{"formula": "Mg4ZnS5", "sg": "R3m", "xc": "ML-r²SCAN", "effective d_33 along the optimum direction [pC/N]": 5.5}
{"formula": "Ba3Zn6Sn2Ge4O21", "sg": "P2_1, no. 4", "xc": "ML-r²SCAN", "effective d_33 along the optimum direction [pC/N]": 5.2}
{"formula": "MgBeZn2Se4", "sg": "I-42m, no. 121", "xc": "ML-r²SCAN+rVV10 and r²SCAN", "effective d_33 along the optimum direction [pC/N]": 0.8}
{"formula": "Sr2Ag2O5", "sg": "Pna2_1, no. 33", "xc": "ML-r²SCAN", "effective d_33 along the optimum direction [pC/N]": 1.2}
{"formula": "Zn2Ge3WO10", "sg": "P1", "xc": "ML-r²SCAN", "effective d_33 along the optimum direction [pC/N]": 7.3}
{"formula": "CuYTe2", "sg": "Cm", "xc": "ML-r²SCAN+rVV10 and r²SCAN", "effective d_33 along the optimum direction [pC/N]": 6.2}
{"formula": "Sn2ClF3", "sg": "I23, no. 197", "xc": "ML-r²SCAN", "effective d_33 along the optimum direction [pC/N]": 14.3}
{"formula": "Li2CdGeSe3S", "sg": "Cm, no. 8", "xc": "ML-r²SCAN", "effective d_33 along the optimum direction [pC/N]": 5.1}
{"formula": "Rb2O2", "sg": "P-62m, no. 189", "xc": "ML-r²SCAN", "effective d_33 along the optimum direction [pC/N]": 3.5}
{"formula": "AlKAsSe4", "sg": "I-4", "xc": "ML-r²SCAN+rVV10 and r²SCAN", "effective d_33 along the optimum direction [pC/N]": 16.1}
{"formula": "DyBi2ScO6", "sg": "R3", "xc": "ML-r²SCAN", "effective d_33 along the optimum direction [pC/N]": 94.4}
{"formula": "Y3GaS6", "sg": "Cmc2_1, no. 36", "xc": "ML-r²SCAN", "effective d_33 along the optimum direction [pC/N]": 1.5}
{"formula": "FeBi2ScO6", "sg": "R3, no. 146", "xc": "ML-r²SCAN", "effective d_33 along the optimum direction [pC/N]": 79.1}
{"formula": "Cr3FeBr8", "sg": "P1, no. 1", "xc": "ML-PBEsol+U", "effective d_33 along the optimum direction [pC/N]": 4.8}
{"formula": "Cu2CdGeTeS3", "sg": "Cm, no. 8", "xc": "ML-r²SCAN", "effective d_33 along the optimum direction [pC/N]": 3.2}
{"formula": "SrCo2Nb2O8", "sg": "I4_1cd, no. 110", "xc": "ML-r²SCAN+U and HSE06", "effective d_33 along the optimum direction [pC/N]": 10.5}
{"formula": "Ac3Ag3As4", "sg": "I-43d, no. 220", "xc": "ML-r²SCAN", "effective d_33 along the optimum direction [pC/N]": 4.1}
{"formula": "CdAl4S7", "sg": "Pmn2_1, no. 31", "xc": "ML-r²SCAN+rVV10 and r²SCAN", "effective d_33 along the optimum direction [pC/N]": 4.5}
{"formula": "CaGaAsO", "sg": "P6_3mc, no. 186", "xc": "ML-r²SCAN", "effective d_33 along the optimum direction [pC/N]": 6.6}
{"formula": "YLu6InO12", "sg": "P1, no. 1", "xc": "ML-r²SCAN", "effective d_33 along the optimum direction [pC/N]": 0.8}
{"formula": "LiGa2O4", "sg": "I-42d, no. 122", "xc": "ML-r²SCAN and HSE06", "effective d_33 along the optimum direction [pC/N]": 3.0}
{"formula": "Ge3Bi4", "sg": "I-43d, no. 220", "xc": "ML-r²SCAN+rVV10 and r²SCAN", "effective d_33 along the optimum direction [pC/N]": 6.5}
{"formula": "Ba(IO3)2", "sg": "P2_1, no. 4", "xc": "ML-r²SCAN and HSE06", "effective d_33 along the optimum direction [pC/N]": 33.0}
{"formula": "Ca3MgSi5O14", "sg": "P321", "xc": "ML-r²SCAN", "effective d_33 along the optimum direction [pC/N]": 0.9}